Estimates from a network trained on simulations (not simulated directly):

| Formula | Space group | Theory | Predicted electronic band gap [eV] |
|---|---|---|---|
| monoclinic LiSnCl3 (lithium tin trichloride) | P2_1/m | ML-HSE06 | 4.06 |